Mn3 O8 Pd1 [C2/m] by ML-r²SCAN+rVV10 => energy of the lowest non-ferromagnetic order relative to the ferromagnetic state -10 meV per magnetic atom
Fe4 O7 Zn1 [C2/c] by ML-HSE06 => energy of the lowest non-ferromagnetic order relative to the ferromagnetic state -275 meV per magnetic atom
SrCoCr4O8 [F-43m] by ML-r²SCAN+U => energy of the lowest non-ferromagnetic order relative to the ferromagnetic state -29 meV per magnetic atom
La27VIr17 [P1] by ML-r2SCAN => energy of the lowest non-ferromagnetic order relative to the ferromagnetic state -1 meV per magnetic atom